## Se₄SiTa₄ (Pbam, No. 55), neutral vacant selenium site, under selenium-rich conditions
ML-r²SCAN+rVV10 results
formation energy: 3.22 eV

## Cl₆Cs₂RbV (P-1, No. 2)
ML-r²SCAN+U+rVV10 results
electron effective mass: 18.8 electron masses

## ordered CuIn₀.₅Al₀.₅Te₂ (I-4, No. 82), zinc-on-indium substitution
an ML model of the study of a defect (r²SCAN+rVV10, against HSE06's band edges) results
remark: further charges may be stable
defect's formation energy in mid-gap, under the growth that favours it: -0.27 eV

## amorphous Sn48Sr34S18 oxide
ML-r²SCAN+rVV10 results
remark: a learned potential made the glass
formation energy: -2.27 eV/atom

## PbIrO4 (Cmmm)
ML-r2SCAN results
shear modulus: 63 GPa

## (100)-oriented N₁₈Nb₃₅Re surface (Cm, No. 8)
ML-r2SCAN results
surface energy: 2.92 J/m²

## As(01-12)–single-layer ZrS₂ interface
ML-r²SCAN+rVV10 with HSE06 band edges results
remark: this method failed a lab check
electron barrier: 0.27 eV

## Y3Au4Al4 (Immm)
ML-r2SCAN results
bulk modulus: 104 GPa